InY3S6 [Cmc2_1, #36]
functional: ML-HSE06
estimated electronic band gap: 2.97 eV

glassy Si24Sb12Te5Se59 (at.%)
functional: ML-r2SCAN+D3
remark: a learned potential made the glass
per-atom formation energy: -0.32 eV atom⁻¹

C2/c niobium pentoxide (100) with a Fm-3m niobium nitride (100) overlayer
functional: ML-r2SCAN+rVV10 with HSE06 band edges
remark: this method failed a lab check
n-SBH: 0.30 eV

ruthenium diboride (110) with a titanium nitride (001) overlayer
functional: ML-r2SCAN+rVV10
remark: this method failed a lab check
ideal work of separation (W_sep): 2.12 J/m^2

Nb6C2O11 [C2/m], (20-1) surface
functional: ML-r2SCAN
work function φ: 4.90 eV

Nb(110) on NbC(110) (rock salt structure)
functional: ML-r2SCAN+rVV10
remark: this method failed a lab check
ideal work of separation (W_sep): 5.06 J/m^2

Li8Tl3 [R-3m, #166], pair of Li_Tl and Tl_Li antisite defects, charge: 0
functional: ML-r2SCAN
total energy change on exchanging the positions of two nearby atoms: 0.57 eV

Na2Li4Te2PtCl18 [Aea2, #41]
functional: ML-r2SCAN+rVV10
electron effective mass m*: 2.9 m_e

CeZnAsN [P4/nmm, #129]
functional: ML-r2SCAN
bulk modulus B: 84 GPa

Sr3Ir2O9 [R-3c, #167]
functional: ML-r2SCAN
formation energy from the elements: -1.89 eV atom⁻¹

Hf2Bi [P6_3/mmc, #194]
functional: ML-PBEsol
bulk modulus B: 111 GPa

GaAs1−xSbx (x = 0.5)/In0.3125Al0.6875As0.4375Sb0.5625 heterojunction on In0.625Al0.375As(001)
functional: ML-HSE06+SOC
remark: this method failed a lab check
electron barrier from GaAs0.5Sb0.5 into In0.3125Al0.6875As0.4375Sb0.5625: 0.56 eV

MnFe4CoRh2 [P4mm, #99]
functional: ML-r2SCAN
ωp: 4.71 eV

Sr4Ag3Ga [Amm2, #38]
functional: ML-r2SCAN
bulk modulus B: 29.8 GPa

Li2Ga3SbO8 [P4_332, #212]
functional: ML-r2SCAN
remark: without LO-TO splitting
highest phonon wavenumber at q = 0 (without LO–TO splitting): 741 cm-1

Au3Ni8(31-2) surface [C2/m, #12]
functional: ML-r2SCAN
work function φ: 4.85 eV